Formula; Space group; Theory; Intraband plasma frequency [eV]
Y4GaC2S; P-6m2; ML-r²SCAN; 2.66
Zr6IrP2; P-62m; ML-r²SCAN; 3.25
Al2Nb3Pd; Imm2; ML-r²SCAN; 3.78
Zn2NiPd4; R-3m; ML-r²SCAN; 4.69
NbRe2N2; P63/mmc; ML-r²SCAN; 4.32
LaYFeRh; Amm2; ML-r²SCAN; 2.26
CaYAsPt6; P42/mnm; ML-r²SCAN; 3.65
Cr8As5S; I-4; ML-r2SCAN+rVV10; 1.62
Lu2BC2; I4/mmm; ML-r²SCAN; 4.32
CaY2PIn; Cm; ML-r²SCAN; 1.66
Hf3Mo2Fe; Pm-3n; ML-r²SCAN; 3.98
ScNiB; Pca21; ML-r²SCAN; 2.61